{"formula": "Ba4La3Cu5Pt2", "sg": "P-3m1", "xc": "ML-r2SCAN meta-GGA", "Poisson's ratio ν": 0.32}
{"formula": "As7 Co2 Pd7 S4", "sg": "No. 89", "xc": "ML-r2SCAN meta-GGA", "Poisson's ratio ν": 0.36}